{"formula": "amorphous Ta46Si28La26 oxide", "xc": "ML-r2SCAN with HSE06's shift", "remark": "a learned potential made the glass; this method failed a lab check", "predicted Tauc gap [eV]": 5.1}
{"formula": "CeK2O12Te3", "sg": "R-3m, rhombohedral", "xc": "ML-r2SCAN", "shear modulus [GPa]": 59}
{"formula": "amorphous SiO2/HfO2 stack with an oxide layer whose cations are 50% bismuth and 50% tin", "xc": "ML-r2SCAN", "remark": "a learned potential made the glass; this method failed a lab check; the HfO2 is largely crystalline", "threshold shift [V]": -0.37}
{"formula": "AgCaMnSi2", "sg": "I-4m2, tetragonal", "xc": "ML-r2SCAN", "plasma frequency [eV]": 3.5}
{"formula": "AlBaTh", "sg": "R-3m, rhombohedral", "xc": "ML-r2SCAN", "shear modulus [GPa]": 12}
{"formula": "O4SSr2W", "sg": "C2/c, monoclinic", "xc": "ML-r2SCAN", "remark": "without LO-TO splitting", "highest zone-center phonon frequency [cm-1]": 931}
{"formula": "AcF7Sn", "sg": "P21, monoclinic", "case": "fluorine vacancy defect (v_F)", "xc": "ML-DD-RSH-CAM", "remark": "further charges may be stable", "transition level above valence band (+1/0) [eV]": 8.6}
{"formula": "rhombohedral Sb(0001)/α-SeO2(100) interface", "xc": "ML-r2SCAN+rVV10 with HSE06 band edges", "remark": "this method failed a lab check", "electron barrier [eV]": 0.7}
{"formula": "germanium-antimony-selenium glass (32 at.% Ge, 25 at.% Sb and 43 at.% Se)", "xc": "ML-r2SCAN+D3", "remark": "a learned potential made the glass", "formation energy [eV/atom]": -0.1}
{"formula": "Au7GeSi2", "sg": "I4/mmm, tetragonal", "xc": "ML-HSE06", "predicted band gap [eV]": 0.0}
{"formula": "Ca2H12Ru3Y4", "sg": "Pmc21, orthorhombic", "xc": "ML-HSE06", "predicted band gap [eV]": 1.4}
{"formula": "I3Na7O2", "sg": "I4/mmm, tetragonal", "xc": "ML-HSE06", "electronic permittivity": 3.1}
{"formula": "Ti-terminated Ti5Si3(10−11) (Mn5Si3 type)/In(101) interface", "xc": "ML-r2SCAN+rVV10", "remark": "this method failed a lab check", "work of separation [J/m²]": 2.4}
{"formula": "DyNaSe2", "sg": "R-3m, rhombohedral", "case": "calcium substitutional on dysprosium (Ca_Dy)", "xc": "ML-r2SCAN+rVV10 with HSE06 band edges", "remark": "further charges may be stable; 4f levels left out", "transition level above valence band (0/-1) [eV]": 0.2}
{"formula": "Mn2NdSi2", "sg": "I4/mmm, tetragonal", "case": "v_Mn migration, path: the easiest", "xc": "ML-r2SCAN on a learned potential's paths", "migration barrier [eV]": 1.7}
{"formula": "silicon-arsenic-selenium glass (14 at.% Si, 45 at.% As and 41 at.% Se)", "xc": "an ML model of a learned potential", "density [g/cm³]": 3.8}
{"formula": "(001)-oriented In2P4SnZn surface", "sg": "I-4, tetragonal", "xc": "ML-r2SCAN+rVV10", "surface energy [J/m2]": 1.0}
{"formula": "Zn16.7Ga10.6Mg10.1Ge6.6O55.9 glass", "xc": "ML-r2SCAN+rVV10", "remark": "a learned potential made the glass", "Young's modulus [GPa]": 97}
{"formula": "KP2S6Sb", "sg": "P21, monoclinic", "xc": "ML-r2SCAN", "electronic permittivity by r2SCAN": 5.3}
{"formula": "Ga4Ge3O12", "sg": "C2/m, monoclinic", "xc": "ML-r2SCAN", "mean electron effective mass [m_e]": 0.3}
{"formula": "(010)-oriented Ag2B4Ti3 surface", "sg": "P21/c, monoclinic", "xc": "ML-r2SCAN", "adsorption energy of C by r2SCAN [eV]": 3.0}
{"formula": "Bi2K3LaS6", "sg": "C2/m, monoclinic", "case": "tin substitutional on sulfur (Sn_S)", "xc": "ML-r2SCAN+rVV10 with HSE06 band edges", "remark": "further charges may be stable", "transition level above valence band (+1/0) [eV]": 1.4}
{"formula": "MoO5S", "sg": "P-1, triclinic", "xc": "ML-r2SCAN and r2SCAN+rVV10", "static dielectric constant": 10}
{"formula": "NbAl on amorphous SiO2", "xc": "ML-r2SCAN", "remark": "a learned potential made the glass; this method failed a lab check", "effective work function [eV]": 4.0}